Neural-network predictions for known or invented materials (not simulated directly).

formula	symmetry	theory	result
monoclinic Al$_{2}$WO$_{6}$	#13	ML-r2SCAN	incompressibility 228 GPa
rhombohedral Ba$_{3}$Sr$_{2}$Sn$_{6}$S$_{6}$O$_{7}$	#160	ML-r2SCAN and HSE06	electronic dielectric constant 5.07